Sb2S6O21 (P-1), V on Sb's site, in the growth that favours it most by ML-r2SCAN+rVV10 with HSE06 band edges (remark: further charges may be stable) => E_form (E_F at midgap) 0.92 eV
Sr₁₂TmTe₂N₃O₂₅ (Cm, #8), Ba atom occupying a Sr lattice site, in the growth that favours it most by ML-r2SCAN with HSE06 band edges (remark: further charges may be stable) => E_form (E_F at midgap) 0.10 eV
TeO2 (Fdd2), F on O's site, in the growth that favours it most by ML-r2SCAN with HSE06 band edges (remark: further charges may be stable) => E_form (E_F at midgap) 0.48 eV
AlGeSiTe (P3̄m1, #164), antisite Te on the Si sublattice, in the growth that favours it most by ML-r2SCAN with HSE06 band edges (remark: further charges may be stable) => E_form (E_F at midgap) 1.51 eV
PtIn₆Ge₂O₉ (Fm3̄m, #225), Sb atom occupying a Ge lattice site, in the growth that favours it most by ML-r2SCAN with HSE06 band edges (remark: further charges may be stable) => E_form (E_F at midgap) 2.29 eV
ordered Ga₀.₅In₀.₅N (I4̄2d, #122), C atom occupying a N lattice site, in the growth that favours it most by ML-r2SCAN with HSE06 band edges (remark: further charges may be stable) => E_form (E_F at midgap) 3.08 eV
AlN (P6₃mc, #186), Te atom occupying a N lattice site by an ML model of the study of a defect (r2SCAN, against HSE06's band edges) (remark: further charges may be stable) => defect formation energy (DFE) with E_F at the center of the band gap, under defect-favoring growth conditions 4.96 eV
minium (Pb₃O₄), interstitial Cl atom by an ML model of the study of a defect (r2SCAN, against HSE06's band edges) (remark: further charges may be stable) => defect formation energy (DFE) with E_F at the center of the band gap, under defect-favoring growth conditions 2.10 eV
SiS₂ (P2₁/c, #14), Al atom occupying a Si lattice site, in the growth that favours it most by ML-r2SCAN with HSE06 band edges (remark: further charges may be stable) => E_form (E_F at midgap) 0.18 eV
MgBe₃Te₄ (P4̄3m, #215), Bi atom occupying a Te lattice site, in the growth that favours it most by ML-r2SCAN with HSE06 band edges (remark: further charges may be stable) => E_form (E_F at midgap) 1.21 eV
La3CuSiSe7 (P63), N on Se's site, in the growth that favours it most by ML-r2SCAN+rVV10 with HSE06 band edges (remark: further charges may be stable) => E_form (E_F at midgap) 2.23 eV
Pt₂SnS₆ (C2/m, #12), Cl atom occupying a S lattice site, in the growth that favours it most by ML-r2SCAN+rVV10 with HSE06 band edges (remark: further charges may be stable) => E_form (E_F at midgap) 0.73 eV
CdGa₄P₄S (R3m, #160), missing P atom, in the growth that favours it most by ML-r2SCAN with HSE06 band edges (remark: further charges may be stable) => E_form (E_F at midgap) 2.33 eV
Ta2Ni3Se8 (Pbam), interstitial F, in the growth that favours it most by ML-r2SCAN+rVV10 with HSE06 band edges (remark: further charges may be stable) => E_form (E_F at midgap) 1.42 eV
SrGa₂S₄ (Fddd, #70), antisite Ga on the S sublattice, in the growth that favours it most by ML-r2SCAN with HSE06 band edges (remark: further charges may be stable) => E_form (E_F at midgap) 2.78 eV
CaTa₂O₆ (P3̄1m, #162), W atom occupying a Ta lattice site, in the growth that favours it most by ML-r2SCAN with HSE06 band edges (remark: further charges may be stable) => E_form (E_F at midgap) -0.25 eV
AgIn2AsS2 (I-4m2), O on S's site, in the growth that favours it most by ML-r2SCAN+rVV10 with HSE06 band edges (remark: further charges may be stable) => E_form (E_F at midgap) 1.23 eV
GeSCl₂ (Pnna, #52), Ga atom occupying a Ge lattice site by an ML model of the study of a defect (r2SCAN+rVV10, against HSE06's band edges) (remark: further charges may be stable) => defect formation energy (DFE) with E_F at the center of the band gap, under defect-favoring growth conditions 0.59 eV
AgZn2AlS4 (I-42m), Ni on Zn's site, in the growth that favours it most by ML-r2SCAN with HSE06 band edges (remark: further charges may be stable) => E_form (E_F at midgap) 0.34 eV
Mg2GeS4 (Pnma), Ge on Mg's site, in the growth that favours it most by ML-r2SCAN with HSE06 band edges (remark: further charges may be stable) => E_form (E_F at midgap) 0.67 eV
Ge8Te7Se (R3m), B on Ge's site, in the growth that favours it most by ML-r2SCAN+rVV10 with HSE06 band edges (remark: further charges may be stable) => E_form (E_F at midgap) 1.61 eV
Au₂(SeO₃)₂(SeO₄) (Cmc2₁, #36), N atom occupying an O lattice site by an ML model of the study of a defect (r2SCAN+rVV10, against HSE06's band edges) (remark: further charges may be stable) => defect formation energy (DFE) with E_F at the center of the band gap, under defect-favoring growth conditions 3.41 eV
YWN3 (C2/c), Pr on Y's site by an ML model of the study of a defect (r2SCAN, against HSE06's band edges) (remark: further charges may be stable) => defect formation energy (DFE) with E_F at the center of the band gap, under defect-favoring growth conditions 0.23 eV
SrGeF₆ (R3̄m, #166), Al atom occupying a Ge lattice site, in the growth that favours it most by ML-r2SCAN with HSE06 band edges (remark: further charges may be stable) => E_form (E_F at midgap) -0.94 eV